# Properties predicted by machine learning (not simulated directly)

ML-r²SCAN+U shifted to the HSE06 gap run on FeCoF6 [P-31c] finished: n_c(589 nm) = 1.71